Surrogate-model predictions

* Pm-3m LaPd3(110) on P6422 TaSi2(0001): ML-estimated r²SCAN+rVV10 work of separation (WoS) 3.75 J m-2
* rhombohedral RbHoS2(0001)/hexagonal lanthanum fluoride selenide (0001) interface: ML-estimated r²SCAN+rVV10 work of separation (WoS) 1.02 J m-2
* cubic LuRh2(110)/zinc-blende zinc telluride (110) interface: ML-estimated r²SCAN+rVV10 (remark: this method failed a lab check: work of separation) work of separation (WoS) 1.9 J m-2
* hexagonal beryllium(0001)/hexagonal molybdenum ditelluride (0001) interface: ML-estimated r²SCAN+rVV10 (remark: this method failed a lab check: work of separation) work of separation (WoS) 0.41 J m-2